Machine-learning estimates, not calculations

When tantalum substituting for hafnium paired with boron substituting for hafnium in monoclinic HfO2 in P21/c is calculated with ML-predicted HSE06 hybrid DFT (remark: shallow levels aren't counted), the E_CBM - E(0/−1) is 0.91 eV. We ran ML-HSE06 hybrid DFT on P on O's site next to interstitial Li in β-Ga2O3 in C2/m and found that its pairing energy (energy cost of separating the pair) for (P_O–Li_i)⁺² from P_O⁺¹ + Li_i⁺¹ is -0.07 eV. When Te on O's site next to interstitial Cl in alpha-Al2O3 in R-3c is calculated with ML-estimated HSE06 hybrid DFT, the pairing energy (energy cost of separating the pair) for Fermi level in the middle of the gap is 0.7 eV. We ran ML-HSE06 hybrid DFT on vanadium at an interstitial site paired with antimony substituting for silicon in 4H-SiC in P63mc and found that its pairing energy (energy cost of separating the pair) for Fermi level at the conduction band minimum is 0.8 eV.